Estimates for ideal, clean interfaces

[ML-r2SCAN+rVV10] film of cubic MgSe(100) on rhombohedral NaRhO2(0001): work of separation W_sep = 0.61 J m⁻²
[ML-r2SCAN+rVV10] I-42m V3S(110) on Im-3m Ra(110): work of separation W_sep = 1.4 J m⁻²
[ML-r2SCAN+rVV10] film of A15 Nb3Te(111) on tetragonal CuAl2(211): work of separation W_sep = 3.59 J m⁻²
[ML-r2SCAN+rVV10] film of bcc Ta(110) on SiO2(101) (I-42d) (remark: this method failed a lab check: work of separation): work of separation W_sep = 2.67 J m⁻²